Predictions of a model fitted to DFT for real and hypothetical materials

Task: estimate the ML-r2SCAN with HSE06 band edges result for F on O's site in HfTiO4 (P2/c) (remark: further charges may be stable).
Answer: transition level ε(+/0) measured from the VBM 3.90 eV

Task: estimate the ML-r2SCAN+rVV10 with HSE06 band edges result for O on S's site in SnS2 (R-3m) (in the growth that favours it most) (remark: further charges may be stable).
Answer: formation energy ΔEf with the Fermi level at the center of the bandgap 0.69 eV

Task: estimate the ML model of a learned potential result for amorphous Si63Y25Ta12 oxynitride with 23% N.
Answer: mass density 3.98 g/cc

Task: estimate the ML-r2SCAN+rVV10 with HSE06 band edges result for the InGaSb2(001) [P-4m2] [zincblende (100)]/MgPSe3(0001) [R-3] heterointerface.
Answer: valence-band edge of the film above that of the substrate 2.50 eV

Task: estimate the ML-r2SCAN meta-GGA result for crystalline ZnMoN2 on top of HfO2, with 4.5 interfacial O atoms per nm² (remark: a learned potential made the glass).
Answer: unrelaxed interfacial separation energy per unit area 3.95 J m-2

Task: estimate the ML-r2SCAN meta-GGA result for the (101) surface plane of SrB2C2 (P4/mbm).
Answer: electron work function 3.00 eV

Task: estimate the ML-r2SCAN meta-GGA result for amorphous SiO2/HfO2 with an oxide layer of 75% Sn and 25% Ta (remark: a learned potential made the glass; this method failed a lab check; the HfO2 is largely crystalline).
Answer: Vth shift -0.092 V

Task: estimate the ML-r2SCAN meta-GGA result for LaFeRuSi2 (P42mc).
Answer: bulk elastic modulus 113 GPa

Q: What does ML-r2SCAN meta-GGA give for the (10-10) surface plane of high-temperature hexagonal barium aluminate (from the bulk band edges)?
A: The ionization energy is 6.11 eV.

Task: estimate the ML-r2SCAN meta-GGA result for amorphous Al26.2Sr18.9O48.3N6.6 (remark: a learned potential made the glass).
Answer: static dielectric constant ε0 10.9

Task: estimate the ML-r2SCAN meta-GGA result for the (100) surface plane of Ta6SiN3 (P2_1/m).
Answer: electron work function 4.25 eV

Task: estimate the ML-HSE06 hybrid DFT result for amorphous silicon-tellurium-sulfur (23 at.% Si, 17 at.% Te and 60 at.% S) (remark: a learned potential made the glass).
Answer: predicted bandgap without tail states 2.57 eV

Task: estimate the ML-r2SCAN meta-GGA result for a neutral La-site vacancy in La2Mo2O9 (LAMOX) (P-1) (La-rich conditions).
Answer: defect formation enthalpy ΔHf 13.33 eV

Task: estimate the ML-r2SCAN meta-GGA result for K3NpF8 (I4/mmm).
Answer: predicted bandgap 1.01 eV

Q: What does ML-r2SCAN+rVV10 give for the (Bi_K + K_Bi) defect complex in K3Bi2Cl9 (P-3m1) (charge: 0)?
A: The energy required to interchange two atoms on nearby lattice sites is 1.87 eV.

Q: What does ML-r2SCAN+rVV10 give for bilayer MoCaTeO6 (remark: this method failed a lab check)?
A: The work of adhesion is 0.479 J m-2.